Read every value below as a machine-learned estimate of what the stated method would give, not as a calculation or measurement. Some random noise has been added.

Within ML-predicted r2SCAN, the interfacial segregation energy (energy at the preferred interface site, taking the semiconductor interior as zero) for interstitial Sc at the interface that Ge(110) forms with Hf5Si3 (remark: an idealized interface) comes to -2.5 eV.
Within the ML-predicted r2SCAN approximation, the best-site segregation energy for interstitial Mn located at the Ge(001)/YCu2 boundary (remark: an idealized interface) takes the value about -2.9 eV.
As for Mg on the Ge sublattice at the buried interface of Hf2Si-covered Ge(001) (remark: an idealized interface), the minimum segregation energy (interface minus semiconductor interior, at the most favourable site) with ML-predicted r2SCAN comes out at -2.1 eV.
The value we adopt for the ML-predicted r2SCAN segregation energy per atom (most stable interface position minus a position inside the semiconductor) of an interstitial Ti atom at the Ge(001) face beneath a layer of Sc (remark: an idealized interface) is -1.1 eV.
The interfacial dopant segregation energy that ML-predicted r2SCAN assigns to the B_i defect in the interfacial region of Ta (bcc)/Si(110) (remark: an idealized interface) is -3.7 eV.
Applied to the F_i defect at the V3Si/Ge(001) interface (remark: an idealized interface), ML-predicted r2SCAN gives the segregation energy (negative when the best interface site is more stable than a site inside the semiconductor) as -1.4 eV.
Result for Be on the Si sublattice at the interface that Si(001) forms with Ti3Sb (relaxed from COD 1531827) (remark: an idealized interface), ML-predicted r2SCAN level, dopant segregation energy (best interface site relative to the semiconductor interior, negative if the interface is preferred): -1.8 eV.
The ML-predicted r2SCAN interface segregation energy (lowest-energy interface site minus semiconductor bulk site) for a substitutional Zn atom placed at the Mo (bcc)-on-Si(111) interface (remark: an idealized interface) is -1.7 eV.
The ML-predicted r2SCAN number for the interfacial segregation energy of As occupying one Si site where Ru (hcp) meets Si(111) (remark: an idealized interface) is about -0.5 eV.
Using ML-predicted r2SCAN, we find that the dopant segregation energy for interstitial Li at the Ni2Ga3 (relaxed from COD 7221118)/Si(110) interface (remark: an idealized interface) is -1.0 eV.
The ML-predicted r2SCAN functional places the dopant segregation energy for a single S interstitial where TaB (relaxed from COD 2310099) meets Si(110) (remark: an idealized interface) at -1.28 eV.
